Estimates from a network trained on simulations for possibly hypothetical materials.

compound	theory	remark	electron tunneling barrier [eV]
Hf0.8Si0.2O1.71N0.19/monolayer MoTe2 insulator-semiconductor interface	ML-r2SCAN with hybrid band edges	a learned potential made the glass; this method failed a lab check	1.67
Zr0.8Tm0.2O1.63N0.18/monolayer MoS2 insulator-semiconductor interface	ML-r2SCAN with hybrid band edges	a learned potential made the glass; this method failed a lab check; 4f levels left out	2.09
Ti0.8Y0.2O1.9/GaSb insulator-semiconductor interface	ML-r2SCAN with hybrid band edges	a learned potential made the glass; this method failed a lab check	0.96
SiTiO4/SiGe3 insulator-semiconductor interface	ML-r2SCAN with hybrid band edges	a learned potential made the glass; this method failed a lab check	1.56
Ba0.8Be0.2O/monolayer MoS2 insulator-semiconductor interface	ML-r2SCAN with hybrid band edges	a learned potential made the glass; this method failed a lab check	2.96
Zn0.6Ti0.4O1.4/GaN insulator-semiconductor interface	ML-r2SCAN with hybrid band edges	a learned potential made the glass; this method failed a lab check	0.93
Zr0.6Hf0.4O1.22N0.52/monolayer MoS2 insulator-semiconductor interface	ML-r2SCAN with hybrid band edges	a learned potential made the glass; this method failed a lab check	1.56
Ti0.6Al0.4O1.8/InSb insulator-semiconductor interface	ML-r2SCAN with hybrid band edges	a learned potential made the glass; this method failed a lab check	2.10
amorphous Hf0.9Lu0.1O1.95 on 4H-SiC	ML-r2SCAN with hybrid band edges	a learned potential made the glass; this method failed a lab check	0.83
Ho2Ba2O5/GaN insulator-semiconductor interface	ML-r2SCAN with hybrid band edges	a learned potential made the glass; this method failed a lab check; 4f levels left out	1.23
Sm2O3/3C-SiC insulator-semiconductor interface	ML-r2SCAN with hybrid band edges	a learned potential made the glass; this method failed a lab check; 4f levels left out	2.46
SrTiO3/GaN insulator-semiconductor interface	ML-r2SCAN with hybrid band edges	a learned potential made the glass; this method failed a lab check	1.69
Si0.6Y0.4O1.1N0.47/monolayer MoS2 insulator-semiconductor interface	ML-r2SCAN with hybrid band edges	a learned potential made the glass; this method failed a lab check	2.65
Ta0.9B0.1O2.4/monolayer WSe2 insulator-semiconductor interface	ML-r2SCAN with hybrid band edges	a learned potential made the glass; this method failed a lab check	0.23
amorphous Al0.8Sr0.2O1.4 on 4H-SiC	ML-r2SCAN with hybrid band edges	a learned potential made the glass; this method failed a lab check	0.86
AlO1.09N0.27/Si insulator-semiconductor interface	ML-r2SCAN with hybrid band edges	a learned potential made the glass; this method failed a lab check	1.29
Ta0.5Y0.5O1.71N0.19/GaN insulator-semiconductor interface	ML-r2SCAN with hybrid band edges	a learned potential made the glass; this method failed a lab check	1.33
amorphous Hf0.9Tb0.1O1.95 on SiGe	ML-r2SCAN with hybrid band edges	a learned potential made the glass; this method failed a lab check; 4f levels left out	2.06
Ga0.6Zr0.4O1.24N0.31/Si insulator-semiconductor interface	ML-r2SCAN with hybrid band edges	a learned potential made the glass; this method failed a lab check	0.48
Si0.8Al0.2O0.76N0.76/GaN insulator-semiconductor interface	ML-r2SCAN with hybrid band edges	a learned potential made the glass; this method failed a lab check	2.90
amorphous Tm0.6Si0.4O1.03N0.44 on 4H-SiC	ML-r2SCAN with hybrid band edges	a learned potential made the glass; this method failed a lab check; 4f levels left out	0.96
Hf0.8Mg0.2O1.8/SiGe insulator-semiconductor interface	ML-r2SCAN with hybrid band edges	a learned potential made the glass; this method failed a lab check	2.17
LuLaO3/4H-SiC insulator-semiconductor interface	ML-r2SCAN with hybrid band edges	a learned potential made the glass; this method failed a lab check	0.08
TiO1.45N0.36/monolayer MoSe2 insulator-semiconductor interface	ML-r2SCAN with hybrid band edges	a learned potential made the glass; this method failed a lab check	-0.05